The ML-estimated heat of formation of Au3 Np1 takes the value -0.42 eV/atom.